Q: What does ML-DFT-r2SCAN give for Y5W2O12 in C2/m (T = 300 K)?
A: The phonon thermal conductivity of the isotopically pure crystal is 8.8 W m⁻¹ K⁻¹.

Q: What does ML-r²SCAN+rVV10 give for Ba19Ag4IrRu2 in P3?
A: The estimated bandgap is 0.00 eV.

Q: What does ML-r²SCAN+U give for InAlW2O8 in P-3m1?
A: The shear modulus G is 27.2 GPa.

Task: estimate the ML-DFT-PBEsol result for HoBeGe in P63/mmc.
Answer: bulk elastic modulus 100 GPa